Cd(0001)/1L-MoS2 contact / ML-r²SCAN+rVV10 with HSE06 band edges (remark: this method failed a lab check) / n-type Schottky barrier 0.23 eV
Rh(110)/1L-MoTe2 contact / ML-r²SCAN+rVV10 with HSE06 band edges (remark: this method failed a lab check) / n-type Schottky barrier 0.76 eV
ZrSiTe/1L-Sb2Te3 contact / ML-r²SCAN+rVV10 with HSE06 band edges (remark: this method failed a lab check) / n-type Schottky barrier 0.39 eV
RhTe2/1L-SnSe2 contact / ML-r²SCAN+rVV10 with HSE06 band edges (remark: this method failed a lab check) / n-type Schottky barrier 0.17 eV
Mg(0001)/1L-MoS2 contact / ML-r²SCAN+rVV10 with HSE06 band edges (remark: this method failed a lab check) / n-type Schottky barrier 0.39 eV
Ti2CCl2/1L-WS2 contact / ML-r²SCAN+rVV10 with HSE06 band edges (remark: this method failed a lab check) / n-type Schottky barrier 0.94 eV
Pd(100)/1L-PbI2 contact / ML-r²SCAN+rVV10 with HSE06 band edges (remark: this method failed a lab check) / n-type Schottky barrier 1.00 eV
Zn(0001)/1L-Bi2Te3 contact / ML-r²SCAN+rVV10 with HSE06 band edges (remark: this method failed a lab check) / n-type Schottky barrier -0.67 eV